# Output of a DFT surrogate for materials that may not exist

ML-r2SCAN+rVV10 run on double-layer PdTeBr₂ (remark: this method failed a lab check) finished: separation energy per unit area = 0.29 J/m^2
ML-r2SCAN+rVV10 run on In₀.₅₇Te₀.₃₂Ga₀.₁₁O₁.₆₆ glass (remark: a learned potential made the glass) finished: mass density = 6.2 g cm⁻³
ML-RPBE run on (211) AuGa surface (Pnma) finished: WF = 4.3 eV
ML-DFT-r2SCAN run on Hf₃Si₂O(PO₄)₆ (P3̄1c) (remark: without LO-TO splitting) finished: highest-frequency Γ mode without LO–TO splitting = 1319 cm-1
ML-r2SCAN+rVV10 with HSE06 band edges run on Fm-3m Cu(100) on Fm-3m MgO(100) (remark: this method failed a lab check) finished: φBn = 3.4 eV
ML-DFT-PBEsol run on Mn₅Ru₆Rh (Immm) finished: bulk modulus K = 275 GPa
ML-DFT-r2SCAN run on NaLiTiF₆ (P2₁2₁2₁) finished: effective hole mass = 30 m0
ML-DFT-r2SCAN run on Fe6CoAg2 (I4/mmm), (114) surface finished: specific surface energy = 1.9 J/m^2